All values below are estimates from a machine-learned model of what the named method would give, not calculations or measurements. Some random noise has been added.

The predicted interface segregation energy (referenced to the dopant inside the semiconductor, negative if the best interface site attracts it) for Be substituting for Si where Cd meets Si(111) (remark: an idealized interface), using ML-r2SCAN, is -1.1 eV.
Property: binding energy (energy released when two neutral defects form a neutral pair); system: Sr substituting for Ge and As occupying one Ge site side by side in germanium; ML-HSE06 value: 1.8 eV.
ML-r2SCAN segregation energy (negative when the best interface site is more stable than a site inside the semiconductor) for an extra O atom between lattice sites at the junction of amorphous Al2Mg2O5 and Si(001) (remark: an idealized interface; a learned potential made the glass): -1.5 eV.
What does ML-r2SCAN give for the interfacial dopant segregation energy of the BaSi6/Si(001) heterointerface hosting an extra W atom between lattice sites (remark: an idealized interface)? -1.37 eV.
For the pair binding energy (energy of the isolated neutral defects minus that of the neutral pair) for the nearest-neighbour configuration of a single C interstitial and interstitial H in cuprite Cu2O, the ML-HSE06 value is 1.5 eV.
The ML-HSE06 prediction for the defect-pair binding energy (all species neutral, positive for attraction) of a single Ru atom replacing W and a vacant Se site side by side in monolayer WSe2 is 1.3 eV.
At the ML-HSE06 level, the defect-pair binding energy (all species neutral, positive for attraction) for the nearest-neighbour pair of substitutional Na on the Si site and F on the C sublattice in 4H-SiC is 5.5 eV.
Applied to Mo at an interstitial site located at the SiGe(110)/Cd boundary (remark: an idealized interface), ML-r2SCAN gives the interface segregation energy (referenced to the dopant inside the semiconductor, negative if the best interface site attracts it) as -0.79 eV.
We report the ML-HSE06 neutral-pair binding energy for a single F interstitial adjacent to S at an interstitial site in Ge (Fd-3m) as about 1.2 eV.
Note on the RuAl(110)/tungsten carbide-type MoC(10-10) junction incorporating 9.5 F atoms per square nanometre (remark: this method has passed no lab check, and failed one on pairs that react): interfacial work of separation (both surfaces relaxed, impurity retained by the one that binds it more strongly) with ML-r2SCAN+rVV10 is about 0.20 J/m2.
At the ML-HSE06 level, the interstitial trapping energy for Si containing a single Fe interstitial attached to a monovacancy with one Zn substituted in its first shell (remark: all defects neutral) is 2.89 eV.
Next is SnO2-ended cubic perovskite-type BaSnO3(001) coated with Tl(0001), with 5.9e14 atoms/cm² of O at the boundary (remark: not checked against measurements), where ML-r2SCAN puts the relaxed interfacial work of separation at about 0.5 J/m2.
We report the ML-HSE06 neutral-pair binding energy for the nearest-neighbour pair of a single Cl interstitial and O at an interstitial site in MgO (Fm-3m) as 0.58 eV.
